Estimated by a model fitted to DFT

| crystal | symmetry | case | functional | remark | result |
|---|---|---|---|---|---|
| alpha-Al2O3 | R-3c | Be_Al-Cl_i pair | ML-predicted HSE06 | shallow levels aren't counted | E(-1/-2) − E_VBM 5.13 eV |
| Si | - | complex of vanadium at a substitutional site and Fe at an interstitial site | ML-predicted hybrid DFT (HSE06) | - | complex binding energy (isolated defects minus complex) for (vanadium_{Si}-Fe_{i})× from vanadium_{Si}× + Fe_{i}× 0.78 eV |
| polar orthorhombic HfO2 | - | complex of a single C atom replacing Hf and substitutional Lu on the Hf site at nearest-neighbour separation | estimated HSE06 | - | binding energy of the pair in charge state -1 0.41 eV |
| ZrSiO4 | I41/amd | La migration by the interstitial mechanism, zircon-type, charge +3 | estimated r2SCAN | - | kinetic barrier to long-range diffusion 1.41 eV |
| GaSb (gallium antimonide) | - | Sn replacing Ga next to vanadium in an interstitial position | surrogate HSE06 hybrid DFT | - | binding energy (positive if they attract) (between neutral defects) 0.18 eV |
| wurtzite GaN | - | nearest-neighbor pair of substitutional O on the N sublattice and a Ga atom occupying a N site | surrogate HSE06 | - | binding energy (positive if they attract) (Ga_N(+1) + O_N(+1) → Ga_N–O_N(+2)) -0.27 eV |
| HfSiO4 | I41/amd | P on Si's site next to Y on Si's site | surrogate HSE06 | shallow levels aren't counted | ε(-2/-4) above the valence band maximum 6.73 eV |
| wurtzite AlN | - | Fe at a site normally held by Al immediately neighbouring Lu at a site normally held by Al | ML-predicted HSE06 | shallow levels aren't counted | ε(+1/0) − E_V 0.52 eV |
| SiGe, ordered as zinc blende (the real alloy is random) | - | oxygen substituting for germanium next to palladium at a germanium site | surrogate HSE06 | - | binding energy (positive if they attract) (O_Ge(0) + Pd_Ge(0) → O_Ge–Pd_Ge(0)) 1 eV |
| 4H-SiC | P63mc | Sr_Si substitutional defect next to an interstitial Ni atom | surrogate HSE06 | - | binding energy evaluated at the valence band's top 0.6 eV |
| diamond (C) | - | complex of Mg occupying one C site and In substituting for C at nearest-neighbour separation | estimated HSE06 | - | neutral-state association energy 6.53 eV |
| TiO2 | P42/mnm | migration of interstitial rhenium, rutile, charge +3 | ML-r2SCAN | - | energy barrier for diffusion (excluding formation) 2.02 eV |
| zinc-blende InP | - | Na at an interstitial site and Ga substituting for P side by side | ML-HSE06 | - | binding energy, neutral complex from neutral partners 1.08 eV |
| Hf0.5Zr0.5O2 in hafnia's polar orthorhombic form, with Hf and Zr in alternate (001) planes | - | Si replacing a Hf atom beside Fe replacing a Zr atom | ML-predicted HSE06 | shallow levels aren't counted | position of the +2/+1 level above the VBM 0.73 eV |
| cuprite Cu2O | - | interstitial Li atom as a nearest neighbour of a single Mg atom replacing Cu | ML-HSE06 | - | binding energy when E_F lies at mid-gap -0.56 eV |
| beta-Si3N4 | - | nearest-neighbor pair of B substituting for Si and substitutional Ag on the Si sublattice | ML-HSE06 | - | binding energy for E_F pinned at mid-gap -0.42 eV |